These calculated values have been blurred a little, so none is exact.

We consider migration of the chromium interstitial in bixbyite scandium sesquioxide (q=+3, unpaired electrons: 3) (remark: r2SCAN's barrier changed by -0.40 eV from the smaller supercell to the larger, so it may not be converged in the cell's size), for which the approximate HSE06 migration barrier (in all three dimensions) is 2.2 eV.
Our approximate r2SCAN estimate of the migration barrier (in all three dimensions) for Ru migration by the interstitial mechanism in TiO2 (I41/amd, anatase, charge +2) is 1.44 eV.
According to approximate r2SCAN, the energy relative to the main interface site (in place of Ga, in the interior of In0.25Ga0.75As) for zinc substituted for gallium or indium at the interface between In0.25Ga0.75As and the GaAs(001) substrate (1.56·10¹⁴ at./cm²) equals -0.05 eV.
The value we adopt for the approximate r2SCAN+rVV10 with HSE06 band edges electron barrier from the lower sheet into the upper of a HfS3/WSi2N4 van der Waals heterostructure is about -1.7 eV.
Estimated electron barrier from the lower sheet into the upper for a GaSe/ZrNBr van der Waals heterostructure (approximate r2SCAN+rVV10 with HSE06 band edges): about 0.8 eV.
If you need the segregation energy (from the interior of Si) for Br as an interstitial at the interface of Ge on Si(001) (0.84×10¹⁴ per cm²), approximate r2SCAN gives -0.42 eV.
For the aluminum–vacancy pair moving on the copper sublattice in fcc copper, we find the approximate r2SCAN activation energy of diffusion to be about 1.86 eV.
Method: approximate r2SCAN; property: binding energy (positive if they attract) (Al_Sn(-1) + N_O(+4) → Al_Sn–N_O(+3)); structure: the Al_Sn–N_O complex in rutile tin(IV) oxide (remark: Al_Sn–N_O(+3) has rearranged away from the named sites; N_O(+4) may not be converged; the host may rearrange around N_O(+4)); value: about 3.77 eV.
As for Ba2ZnAs2(010) covered by PbF2(111), the valence offset (film less substrate) with approximate r2SCAN+rVV10 with HSE06 band edges comes out at -3.4 eV.
With approximate HSE06, the binding energy (positive if they attract) (between neutral defects) for the Al_Si–V_C complex in β-carborundum (remark: Al_Si(0) may not be converged) is about 2.85 eV.
System: LaOBr on WSi2N4; functional: approximate r2SCAN+rVV10 with HSE06 band edges; electron barrier from the lower sheet into the upper: about 0.74 eV.
Modelling GeS(100) covered by Ba3V2O8(01-15) with approximate r2SCAN+rVV10 with HSE06 band edges, one finds that the conduction offset (film less substrate) is 1.37 eV.
For reference, the approximate r2SCAN+rVV10 with HSE06 band edges electron barrier for Fe3Al2Si3(001) contacted by Mn2Au(110) (remark: this method failed a lab check: a barrier's change between two metals on one substrate) is about 0.78 eV.
When the In0.9375Ga0.0625As0.75Sb0.25/In0.25Al0.75As0.1875Sb0.8125 heterojunction on a (001) GaSb substrate is treated with approximate HSE06 with spin–orbit coupling, the hole barrier from the first layer into the second is about -0.14 eV.
In this work, the transition level above valence band (+2/+1) for the Ti_Al–H_i complex in α-aluminum(III) oxide (R-3c, no. 167) at the approximate r2SCAN level is about 3.06 eV.
The approximate r2SCAN+rVV10 with HSE06 band edges number for the valence offset (film less substrate) of hexagonal CdSe(11-20) covered by zinc-blende BN(110) is -0.58 eV.
